Rough figures, taken from calculations and perturbed at random

When the Si_Hf-Sr_Hf complex in ferroelectric orthorhombic HfO2 is calculated with approximate HSE06 (remark: the host may rearrange around Si_Hf–Sr_Hf(0)), the ε(0/-2) referenced to the valence band edge is 1.91 eV.